Learned estimates of DFT results for materials that may not exist:

Ca2N–1L SnO interface by ML-r2SCAN+rVV10 => unrelaxed work of separation 1.3 J/m²
Al (111)–1L GaS interface by ML-r2SCAN+rVV10 => unrelaxed work of separation 0.3 J/m²
RuAl (110)–1L MoSSe (Se side down) interface by ML-r2SCAN+rVV10 => unrelaxed work of separation 1.3 J/m²
Co (0001)–1L Sb2Te3 interface by ML-r2SCAN+rVV10 => unrelaxed work of separation 1.5 J/m²
Ru (10-10)–1L phosphorene interface by ML-r2SCAN+rVV10 => unrelaxed work of separation 5.2 J/m²
monolayer WSi2N4 on PdTe2 by ML-r2SCAN+rVV10 => unrelaxed work of separation 0.3 J/m²
Ru (0001)–1L MoSi2N4 interface by ML-r2SCAN+rVV10 => unrelaxed work of separation 0.5 J/m²
monolayer α-In2Se3 (tetrahedral In down) on CoSi2(111) by ML-r2SCAN+rVV10 => unrelaxed work of separation 0.3 J/m²
Sb (0001)–1L GeSe interface by ML-r2SCAN+rVV10 => unrelaxed work of separation 0.4 J/m²
W (110)–1L Bi2Se3 interface by ML-r2SCAN+rVV10 => unrelaxed work of separation 4.9 J/m²
Ni (100)–1L HfS2 interface by ML-r2SCAN+rVV10 => unrelaxed work of separation 1.8 J/m²
monolayer α-In2Se3 (tetrahedral In down) on TiTe2 by ML-r2SCAN+rVV10 => unrelaxed work of separation 0.2 J/m²
Pb (100)–1L Sb2Te3 interface by ML-r2SCAN+rVV10 => unrelaxed work of separation 0.4 J/m²
monolayer Bi2Te3 on Ir(111) by ML-r2SCAN+rVV10 => unrelaxed work of separation 1.6 J/m²
Mg (10-10)–1L HfSe2 interface by ML-r2SCAN+rVV10 => unrelaxed work of separation 0.6 J/m²
AuAl2 (111)–1L GeS interface by ML-r2SCAN+rVV10 => unrelaxed work of separation 1.2 J/m²